Rough figures, taken from calculations and perturbed at random

* 4H-silicon carbide, substitutional phosphorus on the silicon site next to substitutional chlorine on the carbon site (P_Si–Cl_C): approximate HSE06 binding energy E_b for neutral defects (positive if bound) 1.88 eV
* cubic scandia (Ia-3), interstitial hydrogen atom next to substitutional silicon on the scandium site (H_i–Si_Sc): approximate HSE06 binding energy E_b for neutral defects (positive if bound) 3.19 eV
* 2H-molybdenum disulphide (P6_3/mmc), substitutional tantalum on the molybdenum site next to substitutional carbon on the sulfur site (Ta_Mo–C_S): approximate HSE06 binding energy E_b for C_S⁰ + Ta_Mo⁻ ⇌ (C_S-Ta_Mo)⁻ (positive if bound) 0 eV
* monoclinic HfO2 (P21/c), C on O's site next to N on O's site: approximate HSE06 (remark: a level of C_O–N_O may be missing) binding energy E_b for C_O³⁺ + N_O⁻ ⇌ (C_O-N_O)²⁺ (positive if bound) 2.94 eV
* zircon-type hafnium silicate, vacant hafnium site next to silicon on the hafnium site (Vac_Hf–Si_Hf): approximate HSE06 binding energy E_b for Si_Hf⁰ + Vac_Hf⁰ ⇌ (Si_Hf-Vac_Hf)⁰ (positive if bound) 1.46 eV
* zinc-blende InP (F-43m), Si on In's site next to interstitial H: approximate HSE06 binding energy E_b for neutral defects (positive if bound) 1.2 eV
* ZB gallium arsenide, vacant arsenic site next to substitutional selenium on the arsenic site (Vac_As–Se_As): approximate HSE06 (remark: Se_As–v_As can rearrange into a lower defect; v_As can rearrange into a lower defect) binding energy E_b for Se_As⁺ + Vac_As⁺ ⇌ (Se_As-Vac_As)²⁺ (positive if bound) -0.65 eV
* HZO (Pc), interstitial hydrogen atom next to substitutional tantalum on the hafnium site (H_i–Ta_Hf), an ordered alloy: approximate HSE06 binding energy E_b for neutral defects (positive if bound) 2.26 eV